Estimates, from a fitted model

Columns: ML-estimated hardness [gigapascals]; ML-estimated volume per atom [Å³]; ML-estimated bulk modulus [GPa]
Fe0.8Co0.2P: 8.8, 11.82, 192
GaPO3: 7.3, 12.98, 48.7
BiVSe3: 2.01, 23.3, 51
Tb0.92Lu0.08: 0.62, 31.7, 39.9
CoTe6: 1.31, 29.2, 30.9
Tb2MnC4: 10.5, 13.22, 136